# Estimates from a network trained on simulations for real and hypothetical materials

Calculations on an oxygen interstitial in YCrPaO6 (space group P312) (in the growth that favours it most) with ML-r2SCAN with HSE06 band edges (remark: further charges may be stable) yield a defect formation energy with E_F halfway between the VBM and CBM of 2.23 eV.